# Machine-learning estimates for materials that may not exist (not first-principles results)

At the ML-r²SCAN level, In3Cu/amorphous ZrO2, with 2 O/nm² at the interface (remark: a learned potential made the glass; this method failed a lab check) shows an effective work function (EWF) of 4.40 eV. According to ML-r²SCAN with hybrid band edges, amorphous Nb0.8Ta0.2Te2.5 on monolayer MoS2 (remark: a learned potential made the glass; this method failed a lab check) has a CBM of Nb0.8Ta0.2Te2.5 relative to MoS2 of 1.18 eV. At the ML-r²SCAN+U level, GaCrO4 (P21/c) shows an estimated E_gap of 0.45 eV. At the ML-RPBE level, a (010) slab of alpha-BiNbO4 shows an E_ads(S) from RPBE of 1.02 eV. At the ML-r²SCAN+rVV10 level, single-layer SnO contacted by HfSiS shows an unrelaxed W_sep of 0.25 J/m2. At the ML-DD-RSH-CAM with spin-orbit coupling level, GdScO3 (Pnma) shows an estimated E_gap of 7.54 eV. According to ML-r²SCAN+rVV10, a (021) slab of Ge1 Ir2 O6 (C2/m) has a work function of 6.17 eV. At the ML-r²SCAN+D4 level, Pb2 Se1 (P-1) shows a compression modulus of 26.5 GPa. According to ML-r²SCAN+rVV10, I5 Li3 Tl2 (C2/m) has a hole eff. mass of 0.87 m_e. At the ML-r²SCAN level, Bi2 Ca2 O13 S3 (Cm) (remark: without LO-TO splitting) shows a highest optical phonon frequency at Γ of 1180 cm⁻¹. At the ML-HSE level, a (100) slab of Cd1 Cs2 F6 Hg1 (Pm-3m) (from the bulk band edges) shows an ionization potential (IP) of 6.56 eV. According to ML-r²SCAN with HSE06 band edges, a F atom occupying an O lattice site (F(O)) in Ga1 In1 O4 Zn1 (Cmcm) (remark: further charges may be stable) has a donor level (0/+) above Ev of 2.69 eV.